Q: What does ML-r2SCAN+U and HSE06 give for VAlNaF6 in P312, #149?
A: The elastic constant C13 is 38 GPa.

Task: estimate the ML-r2SCAN meta-GGA result for Hf3CoS6 in P31m, #157.
Answer: volume-normalized absorption cross section of a small nanosphere in water (400–700 nm) 9.2 μm²/μm³

Task: estimate the ML-r2SCAN+rVV10 shifted to the HSE06 gap result for C7H14BrPO2 in P21/m, #11.
Answer: direct absorption coefficient at 589 nm 0.0 per μm

Task: estimate the ML-r2SCAN meta-GGA result for ZrHf4Ga4 in C2/m, #12.
Answer: volume 18.8 Å3/atom

Q: What does ML-r2SCAN+rVV10 give for the (100) surface plane of AgLuSrTe3 in P21/m, #11 (from the bulk band edges)?
A: The conduction band minimum below the vacuum level is 4.05 eV.

Q: What does ML-r2SCAN+U+rVV10 give for Co3K2F8 in C2/m, #12?
A: The energy offset of the next same-spin conduction band is 0.04 eV.

Q: What does ML-r2SCAN meta-GGA give for Au7Ca3Si2 in P2/m, #10?
A: The density of states at the Fermi level with spin-orbit coupling is 0.346 per eV per atom.

Task: estimate the ML-r2SCAN meta-GGA result for Cu12Ga10Zn2Sr3 in P-62m, #189.
Answer: longitudinal sound velocity 4.42 km s⁻¹

Q: What does ML-r2SCAN+rVV10 give for BaSr4S5 in I4/mmm (at 300 K)?
A: The heat-carrier mean free path (median) is 48 nm.

Task: estimate the ML-r2SCAN meta-GGA result for AuNb3Ca4 in P-3m1, #164.
Answer: unscreened Drude plasma frequency ħω_p 2.76 eV

Q: What does ML-r2SCAN with HSE06 band edges give for a substitutional fluorine impurity at the sulfur site in HgMg2S3 in Fdd2, #43 (in the growth environment that most promotes this defect) (remark: further charges may be stable)?
A: The formation energy in the +1 charge state with the Fermi level at the valence band maximum is -0.43 eV.

Q: What does ML-r2SCAN meta-GGA give for Ni6InCr7Sb8 in P21/m, #11?
A: The ε2^inter(3 eV) is 14.2.

Task: estimate the ML-r2SCAN meta-GGA result for Zn3VHf4 in P4/mmm, #123.
Answer: average sound velocity 2.51 km s⁻¹

Task: estimate the ML-r2SCAN meta-GGA result for Al11NbSc in C2/m, #12.
Answer: reflectance (λ = 633 nm) 67.3 %

Task: estimate the ML-r2SCAN meta-GGA result for Pt3Ni5Co3Fe6 in C2/m, #12.
Answer: reflectance (λ = 633 nm) 62.9 %

Q: What does ML-r2SCAN meta-GGA give for Pt3Ni4 in I4/mmm, #139?
A: The opaque-surface solar absorptance α_sol is 24.7 %.

Q: What does ML-r2SCAN shifted to the HSE06 gap give for EuSr2BaF8 in I4/mmm, #139?
A: The theoretical maximum power conversion efficiency of a 0.5 μm thick solar cell from direct absorption is 0.6 %.

Task: estimate the ML-r2SCAN+U+rVV10 result for Bi2FeCuO5 in P63/mmc, #194.
Answer: total magnetic moment per atom 0.000 μ_B/atom

Task: estimate the ML-r2SCAN+rVV10 result for Ta2GaSe4 in Imm2, #44.
Answer: elastic constant C13 18 GPa

Q: What does ML-r2SCAN meta-GGA give for NiCoNb2O6 in P21/m, #11?
A: The volume is 10.9 Å3/atom.

Q: What does ML-r2SCAN meta-GGA give for Ga3Cu2Y3 in Cmcm, #63?
A: The E-modulus is 121 GPa.

Q: What does ML-HSE06 hybrid DFT give for PtZr2N2 in P-3m1?
A: The predicted band gap including spin-orbit coupling is 0.01 eV.

Task: estimate the ML-r2SCAN meta-GGA result for HfPbO4 in I41/a, #88.
Answer: mn* parallel to the (001) plane 0.37 m0

Q: What does ML-r2SCAN+U and HSE06 give for WGaLaCaO6 in P1, #1?
A: The highest longitudinal piezoelectric coefficient g is 10 mV m/N.